{"formula": "SrCaSi(010) surface", "sg": "Pnma", "case": "from the bulk band edges", "xc": "ML-HSE06", "ionization potential [eV]": 3.13}